Learned estimates of DFT results for materials that may not exist.

formula  space group  case  method  remark  result
CrBi₁₅Y₁₆O₄₈  P1  (011) face  ML-r²SCAN+U  -  surface energy γ 0.85 J/m2
I-42d AgAlSe2(101) on R-3m SrCN2(11-20), fit 2  -  -  ML-r²SCAN+rVV10 with HSE06 band edges  -  valence-band offset (AgAlSe₂ minus SrCN₂) 0.72 eV
amorphous Cu58Sn19Ga15Hf8 oxide  -  -  ML-r²SCAN+rVV10  a learned potential made the glass  mass density 6.33 g/cc
V₄ThO₁₂  Pbcn  -  ML-r2SCAN meta-GGA  -  hole effective mass mp* 9.8 m0
HgZn₂SmCsTe₃S₂  P1̄  Cr_Zn  ML-HSE06 hybrid DFT  further charges may be stable; 4f levels left out  charge-state transition level (+/0) referenced to the VBM 0.28 eV
Bi₃CuV₉MnTa₄  P6̄2m  -  ML-r2SCAN meta-GGA  -  ħω_p 1.77 eV
SrMgGeO4  Pnma  -  ML-HSE06 hybrid DFT  -  electronic dielectric constant 2.90
amorphous Si₃₀.₉Sr₇.₇O₄₅.₅N₁₆  -  -  ML-r²SCAN with HSE06's shift  a learned potential made the glass; this method failed a lab check  estimated Tauc band gap 5.44 eV
Sc₂O  Fmmm  -  ML-HSE06+D3  -  ΔHf -2.09 eV atom⁻¹
MgGa2Pd2  I4/mmm  (001) surface  ML-RPBE  -  ΔE_H (RPBE) 0.05 eV
Nb₃Ag₂O₉  P1  -  ML-r2SCAN meta-GGA  -  ΔHf -2.16 eV atom⁻¹
Sn₃GeTe₄  R3m  -  ML-r2SCAN meta-GGA  without LO-TO splitting  top zone-centre optical mode 138 cm^-1
RbMnGa3  Pm-3m  (111) surface  ML-r2SCAN meta-GGA  -  work function 3.00 eV
Al₈BC₅  Cm  v_C[0], μ_C at the C-rich limit  ML-r2SCAN meta-GGA  -  formation energy 1.54 eV
Mo₂Ni₃Re₆Zr  P1̄  -  ML-r2SCAN meta-GGA  -  compression modulus 298 GPa
AlₓGa₁₋ₓP (x = 0.8125)/MgSe interface on a (001) InP substrate  -  -  ML-HSE06 with spin–orbit coupling  this method failed a lab check  valence-band offset (Al₀.₈₁₂₅Ga₀.₁₈₇₅P minus MgSe) 1.32 eV